Values estimated by a neural network for possibly hypothetical materials (not first-principles results).

formula & space group & case & theory & remark & ΔM_tot per vacancy [μB] \\
\hline
Al3B7As3N7 & P3 & V_N^{0} & ML-r2SCAN meta-GGA & - & 0.654 \\
BiNiTe & P213 & V_Bi^{0} & ML-r2SCAN meta-GGA & - & 0.000 \\
La6Ge3TeS2 & C2/m & V_Te^{0} & ML-r2SCAN+rVV10 & - & 0.008 \\
Be3WN4 & Pnma & V_N^{0} & ML-r2SCAN meta-GGA & - & 0.985 \\
bismuth antimonate & Pnna & V_O^{0} & ML-r2SCAN meta-GGA & - & -0.001 \\
AlPSe4 & P-42c & V_Se^{0} & ML-r2SCAN+rVV10 & - & -0.002 \\
Ba7CaSb5Cl & I-4 & V_Ba^{0} & ML-r2SCAN+rVV10 & - & 0.013 \\
CaZnO2 & R-3m & V_O^{0} & ML-r2SCAN+U & - & 0.001 \\
zinc thioindate & P-42m & V_S^{0} & ML-r2SCANh & - & -0.002 \\
AgLa2SbO6 & P21/c & V_O^{0} & ML-r2SCAN meta-GGA & - & 0.001 \\
Mg2HfGa & P63/mmc & neutral Ga vacancy & ML-r2SCAN+rVV10 & - & 0.002 \\
HfNb2C4 & Cmcm & neutral C vacancy & ML-r2SCAN meta-GGA & - & 0.002 \\
Y16NiSn3Ge10 & Pmma & V_Ni^{0} & ML-r2SCAN meta-GGA & - & 0.004 \\
Ga4SbS3 & I4/mmm & neutral Ga vacancy & ML-r2SCAN+rVV10 & - & 0.000 \\
Nb12Pd29 & C2/m & V_Pd^{0} & ML-r2SCAN meta-GGA & - & 0.003 \\
Hf4BN & Imma & V_B^{0} & ML-r2SCAN meta-GGA & - & 0.002 \\
TbLiSe2 & I41md & neutral Se vacancy & ML-HSE06 hybrid DFT & 4f moments left out & 0.006 \\
GaBO3 & P42/m & neutral O vacancy & ML-r2SCAN meta-GGA & - & -0.001 \\
Sr2Rh12Sb7 & P-6 & V_Sb^{0} & ML-r2SCAN meta-GGA & - & 0.002 \\
LaAuInH2 & P63/mmc & V_La^{0} & ML-r2SCAN meta-GGA & - & -0.002 \\
Ag2InScS2Se2 & C2 & V_Ag^{0} & ML-r2SCAN meta-GGA & - & 0.004 \\
Ba2Mo2N5 & C2/m & neutral N vacancy & ML-r2SCAN meta-GGA & - & 0.044 \\
Zr2TiFe6Pt4N2 & R-3m & V_N^{0} & ML-DFT-LDA & - & 0.180 \\
L10 CoPd & - & V_Pd^{0} & ML-r2SCAN meta-GGA & - & -0.146 \\
Rb3Au3I8 & C2/c & neutral I vacancy & ML-r2SCAN+rVV10 & - & 1.031 \\
Na7Pd2Ag2TlAs4 & Cm & neutral Ag vacancy & ML-r2SCAN+rVV10 & - & 0.168 \\
Pt9Zn3B5 & P-62m & V_Zn^{0} & ML-r2SCAN meta-GGA & - & -0.002 \\
Li2Co2W3TeO16 & P1 & V_O^{0} & ML-r2SCAN meta-GGA & - & -0.002 \\
La2Hf6Mn9V6B8 & P1 & Vac_Mn^{0} & ML-r2SCAN meta-GGA & - & 1.910 \\
LiBaSr2GaSbAsTe2 & P21/c & V_Te^{0} & ML-r2SCAN+rVV10 & - & 0.002 \\
MgFeLa & Imma & V_Fe^{0} & ML-r2SCAN meta-GGA & - & 2.307 \\
Mg2MnO4 & I-4 & V_O^{0} & ML-r2SCAN+rVV10 & - & 0.401 \\